Estimates for ideal, clean interfaces

Q: What does ML-estimated r2SCAN+rVV10 give for Pnma MoGe2(001) on P21/m MoTe2(001)?
A: The ideal work of separation (W_sep) is 1.4 J m-2.

Task: estimate the ML-estimated r2SCAN+rVV10 result for PtGe (001) [Pnma] on a Si3N4 (10-10) [P63/m] substrate (remark: this method failed a lab check: work of separation).
Answer: ideal work of separation (W_sep) 2.1 J m-2

Task: estimate the ML-estimated r2SCAN+rVV10 result for TaN (100) [Fm-3m] on a ZrB2 (10-11) [P6/mmm] substrate.
Answer: ideal work of separation (W_sep) 3.1 J m-2

Q: What does ML-estimated r2SCAN+rVV10 give for Fd-3m LaRh2(111) on P6/mmm La10Si8O3(10-10)?
A: The ideal work of separation (W_sep) is 2.6 J m-2.